# Values estimated by a neural network for known or invented materials (not calculations)

ML-r²SCAN+rVV10 predicts that Mg9Bi2Sb4As12 (R3) has a lattice contribution to the thermal conductivity at 300 K (directional average, single isotope per element, r2SCAN + BTE) of 2.0 W m⁻¹ K⁻¹. ML-r²SCAN+rVV10 gives BeAl4S7 (C2/m) a lattice contribution to the thermal conductivity at 300 K (directional average, single isotope per element, r2SCAN + BTE) of 4 W m⁻¹ K⁻¹.